Q: What does an ML model of a dielectric-dependent hybrid + spin-orbit coupling give for the β-Ga₁.₅Al₀.₅O₃/β-AlGa₀.₅In₀.₅O₃ heterojunction grown on β-In₀.₂₅Ga₁.₇₅O₃(010) (remark: this method failed a lab check)?
A: The electron barrier from the first layer into the second is -0.32 eV.

Task: estimate the ML-r2SCAN+rVV10 with HSE06 band edges result for a Co_Ga center in GaSb (F4̄3m) (at the defect's most favorable μ limit) (remark: further charges may be stable).
Answer: formation energy with Fermi level in mid gap 1.09 eV

Task: estimate the ML-HSE06 hybrid DFT result for Hg₂GaTe₃I (Cc).
Answer: electronic permittivity 8.2

Q: What does ML-r2SCAN+U give for Fe(PO4)F (C2/c)?
A: The plasma frequency is 1.20 eV.